A fitted model's guesses for known or invented materials

TaNi2Ge3 (space group I4/mmm) was studied in ML-DFT (r2SCAN), where its plasma energy ħω_p equals 3.48 eV.
Within ML-DFT (r2SCAN), Ba2ScMg3Sn4 (space group P-4m2) is found to have a plasma energy ħω_p of 3.45 eV.
Hf2TiScN (space group P4/mmm) was studied in ML-DFT (r2SCAN), where its plasma energy ħω_p equals 2.70 eV.
Within ML-DFT (r2SCAN), SmNiBN (space group P4/nmm) is found to have a Drude plasma frequency calculated with r2SCAN of 4.53 eV.
intermetallic BaPt4GaAl2 (space group R-3m) was studied in ML-DFT (r2SCAN), where its plasma energy ħω_p equals 4.82 eV.
Within ML-DFT (r2SCAN), CaMg24GaSn2 (space group Cm) is found to have a plasma energy ħω_p of 3.78 eV.
Ba2Te2IrOs2Pt (space group P3m1) was studied in ML-DFT (r2SCAN), where its plasma energy ħω_p equals 3.36 eV.
Within ML-DFT (r2SCAN), intermetallic V6Os5Ga (space group Cmmm) is found to have a plasma energy ħω_p of 3.43 eV.